# Surrogate-model predictions for materials that may not exist (not calculations)

ML-HSE06 run on AgAuO2 (P21/c), Te on O's site (remark: further charges may be stable) finished: acceptor ionization energy (0/-) = 1.66 eV
ML-r²SCAN+rVV10 run on F-43m GaAs(110) on P-3m1 SrZn2Sb2(0001) (remark: this method failed a lab check) finished: work of interfacial separation = 0.58 J m-2
ML-r2SCAN run on Ge3HfO8 (C2), Ge–Hf antisite pair, charge: 0 finished: total energy change on exchanging the positions of two nearby atoms = 1.26 eV
ML-r²SCAN+U run on CuO5Sr4 (C2/m), (101) slab finished: IP = 3.58 eV
ML-r²SCAN with HSE06 band edges run on O10P2Ti2Zn (P2_1/c), point defect N_O (remark: further charges may be stable) finished: transition level ε(+/0) measured from the VBM = 1.36 eV
ML-HSE06 run on Rb4BaU3O12 (Im-3m) finished: optical permittivity ε_opt = 3.76
ML-r²SCAN+rVV10 run on bilayer NbCl3 (remark: this method failed a lab check) finished: interlayer separation energy = 0.208 J m-2
ML-r2SCAN run on AgMgV2Zn4 (P4/mmm) finished: G-modulus = 47.4 GPa
ML-r2SCAN run on La3O3RhS3 (Cmc2_1) finished: optical permittivity ε_opt = 7.14
ML-r²SCAN with HSE06 band edges run on AlAs2B (P-4m2), point defect As_Al, at the chemical potential limit most favorable to the defect (remark: further charges may be stable) finished: formation energy for EF in the middle of the band gap = 1.71 eV
ML-PBEsol run on InS2Zr (R3m) finished: ΔHf = -1.20 eV atom⁻¹
ML-r²SCAN+rVV10 run on Ba3Li5Ca2As5 (R-3) finished: G-modulus = 30.1 GPa
ML-r²SCAN+U run on LaO4V (Cmm2) finished: bulk modulus B0 = 104 GPa
ML-r²SCAN+rVV10 run on Pnma La2TiO5(001) on I4/mmm In(101) (remark: this method failed a lab check) finished: work of interfacial separation = 0.88 J m-2
ML-r2SCAN run on IrO7Ru2 (P2_12_12) finished: resistivity ρ at 300 K = 58 micro-ohm cm
ML-r2SCAN run on Y2O2(SeO4) (C2/c), neutral Se vacancy, Se-rich finished: ΔEf = 6.39 eV
ML-r2SCAN run on SY6Zn2 (P2_1/c) finished: ΔHf = -0.65 eV atom⁻¹
ML-r2SCAN run on B8Hf5Pb2 (C2/m) finished: plasma frequency ωp = 3.73 eV
ML-HSE06 run on MgCd2ZnTe4 (I-4), Li on Cd's site (remark: further charges may be stable) finished: acceptor ionization energy (0/-) = 0.08 eV
an ML model of the study of adsorption in HSE06+D4 (starting from r²SCAN+rVV10's structures) run on IrSeSn (P2_1), (110) slab finished: S adsorption energy (HSE06+D4) = -1.05 eV
ML-r²SCAN+U run on FeLi4Mo3O12 (P1), neutral point defect V_O, in the oxygen-rich limit finished: ΔEf = 4.41 eV
an ML model of a dielectric-dependent hybrid with spin–orbit coupling run on Ba0.5Pb0.5ZrO3/Ba0.5Pb0.5SnO3 on Ba0.5Sr0.5Hf0.75Sn0.25O3(001) (remark: this method failed a lab check) finished: VBM of the first layer relative to the second layer = 0.66 eV
ML-r2SCAN run on GeKO2RbS (C2/m) finished: hole effective mass = 4.7 m₀
ML-HSE06 run on CdHg2O3Sr (P1) finished: estimated electronic band gap = 2.31 eV